Learned estimates of DFT results for known or invented materials:

According to ML-r2SCAN, the Li–Pd exchange defect in Li2PdSiSe4 [Pmn21, no. 31] (charge: 0) has a formation energy of a pair of neighbouring anti-site defects of 0.42 eV. According to ML-r2SCAN, Sr3Sb2O6 [P-1] has an optical dielectric constant calculated with r2SCAN of 3.64. According to ML-HSE06, amorphous Si0.46Al0.35La0.19OxNy (N/(N+O) = 0.4) (remark: a learned potential made the glass) has an estimated energy gap including band tails of 4.14 eV. At the ML-HSE06 level, Al24B8N31F [P1, no. 1] shows an estimated VBM–CBM gap of 3.14 eV. At the ML-PBEsol level, Zr3In [Cmcm, no. 63] shows a K_0 of 102 GPa. According to ML-r2SCAN with HSE06's shift, amorphous Ge19S47Te34 (remark: a learned potential made the glass; this method failed a lab check) has an estimated Tauc gap of 1.08 eV. At the ML-r2SCAN level, KTe3O6F [P-31m, no. 162] shows an ε_s of 17.9. According to ML-r2SCAN, YGa2Bi25TeO45 [P-1, no. 2] has an ε_s of 43.3. According to ML-r2SCAN+rVV10 with HSE06 band edges, monolayer antimonene on Ag(111) (remark: this method failed a lab check) has an electron injection barrier of 0.59 eV. According to ML-r2SCAN, IrBe on top of amorphous Al2O3 (remark: a learned potential made the glass; this method failed a lab check) has an effective work function of the metal on the dielectric of 4.37 eV. At the ML-HSE06 + spin-orbit coupling level, In0.25Ga0.75As0.25Sb0.75/Al0.4375Ga0.5625Sb on InP(110) (remark: this method failed a lab check) shows a conduction band offset ΔE_c (positive if lower in In0.25Ga0.75As0.25Sb0.75) of 0.21 eV. At the ML-r2SCAN level, Zr5Sb3P [P21, no. 4] shows a K_0 of 118 GPa.